K2TlF3 (space group C2/m)
functional: ML-r2SCAN
density of states effective mass for electrons: 1.25 m_0

SiF7CuN9 (space group C2/c, no. 15)
functional: ML-r2SCAN+rVV10
density of states effective mass for electrons: 18.6 m_0

PaIF (space group R3)
functional: ML-r2SCAN+rVV10
density of states effective mass for electrons: 7.2 m_0

BaSc6Pb2Se12 (space group Cm)
functional: ML-r2SCAN+rVV10
density of states effective mass for electrons: 2.19 m_0

TlKO (space group Pmmn, no. 59)
functional: ML-r2SCAN+rVV10
density of states effective mass for electrons: 0.69 m_0

C16H18CdN12O2Sn2 (space group P-1, no. 2)
functional: ML-r2SCAN+rVV10
density of states effective mass for electrons: 5.6 m_0

Al2Ba3S6 (space group C2/c, no. 15)
functional: ML-r2SCAN
density of states effective mass for electrons: 2.29 m_0

Cr3Ba2HP6O22 (space group P-1, no. 2)
functional: ML-r2SCAN+U
density of states effective mass for electrons: 9.3 m_0

Cd2P7 (space group C2/m, no. 12)
functional: ML-r2SCAN
density of states effective mass for electrons: 1.05 m_0

W2LuTlO8 (space group P-3m1, no. 164)
functional: ML-r2SCAN
density of states effective mass for electrons: 3.3 m_0

RuTcMg2F6 (space group C2/m, no. 12)
functional: ML-r2SCAN+U+rVV10
density of states effective mass for electrons: 10.8 m_0

Pu2NpNi3O9 (space group C2/m, no. 12)
functional: ML-r2SCAN
density of states effective mass for electrons: 6.1 m_0